Task: estimate the ML-r²SCAN result for Sr2PrSbO6 (space group P21/c).
Answer: optical dielectric constant 3.8

Task: estimate the ML-r²SCAN result for Sr7Li3SbO16 (space group P-1).
Answer: r2SCAN electronic dielectric constant 3.3

Task: estimate the ML-HSE result for Ba5B4TeO14 (space group P4/mnc).
Answer: optical dielectric constant 3.1

Q: What does ML-r²SCAN give for Li3Ho3Te2Se4 (space group P21)?
A: The r2SCAN electronic dielectric constant is 6.2.

Task: estimate the ML-r²SCAN+U and HSE06 result for Fr2VCl6 (space group I4/mmm).
Answer: optical dielectric constant 3.2

Task: estimate the ML-r²SCAN result for BaGe(AsO4)2 (space group C2/m).
Answer: optical dielectric constant 3.1

Q: What does ML-HSE give for Cs2KCo(CP)6 (space group P-1)?
A: The optical dielectric constant is 3.5.

Q: What does ML-HSE give for MgCu4O5 (space group I4/m)?
A: The optical dielectric constant is 5.3.

Q: What does ML-r²SCAN give for Cu2MgGeSe2S2 (space group C2)?
A: The optical dielectric constant is 8.

Q: What does ML-HSE give for La2LuAlSi2O10 (space group P-1)?
A: The optical dielectric constant is 3.3.

Task: estimate the ML-r²SCAN result for RuBr4 (space group P21/c).
Answer: r2SCAN electronic dielectric constant 6.8

Task: estimate the ML-HSE result for K3TlRu2O8 (space group C2/c).
Answer: optical dielectric constant 3.7

Task: estimate the ML-HSE06, on the structure from r²SCAN+U result for Li6Mg3FeAl2O12 (space group P1).
Answer: optical dielectric constant 3.3

Q: What does ML-r²SCAN and r²SCAN+rVV10 give for LiOI (space group P4/nmm)?
A: The optical dielectric constant is 4.3.

Task: estimate the ML-HSE result for PtSnO4 (space group Pnma).
Answer: optical dielectric constant 5.0

Q: What does ML-HSE give for Bi2(AsO3)2(AsO4) (space group C2/c)?
A: The optical dielectric constant is 4.0.